Rough figures, taken from calculations and perturbed at random

{"compound": "4H-SiC", "space_group": "P63mc", "system": "substitutional S on the C site adjacent to H at an interstitial site", "method": "approximate HSE06", "remark": "S_C–H_i(+3) is lower with its parts further apart", "pair binding energy at total charge +3 [eV]": -1.16}